Estimates, from a fitted model

Columns: ML-estimated band gap E_g [eV]; ML-estimated hardness [GPa]; ML-estimated melting point [K]
Cs3La2Br9 | 5.41, 0.54, 1000
CoAgSe2 | 0.42, 1.77, 1100
NaGeAuS3 | 2.46, 1.34, 860
TbKP2O6 | 6.25, 5.5, 1400
Li3YI6 | 4.00, 0.88, 820
orthorhombic BaAg2SiSe4 (I222) | 1.79, 1.61, 1200
Ag3LuP1.75V0.25O8 | 3.17, 4.34, 1200
Mg3Dy2As4S16 | 2.34, 2.18, 1000
Be0.51Zn0.49O | 5.22, 8.7, 2000
orthorhombic LaScSe3 (Pnma) | 1.39, 2.55, 1700
Rb2TeBr1.2Cl4.8 | 2.36, 0.78, 880
Cu1.95ZnGe0.3515Sn0.0185Si0.64Se4 | 1.71, 3.19, 1200
Na2In2SnSe6 | 2.20, 1.39, 890
Cs2AgBiBr2.09I3.91 | 2.03, 0.70, 810
Hf0.1O3PbTi0.9 | 3.72, 5.00, 1400
Si0.98Ge0.02O2 | 8.50, 11.5, 1500
CaNi3Te3O13 | 3.12, 7.7, 1600
Cs0.95K0.05Cu2Cl3 | 4.25, 0.96, 550
NaY(PS3)2 | 2.85, 2.22, 1100
monoclinic Ir(SeO3)2 (P21/c) | 1.83, 4.74, 830
Zn2Mo2.96Re0.04O8 | 1.63, 8.4, 1600
KGdCdS3 | 3.35, 1.74, 1400
Eu3BMoO9 | 2.68, 7.8, 1700
Li0.3Na0.7YbSe2 | 1.82, 1.84, 1500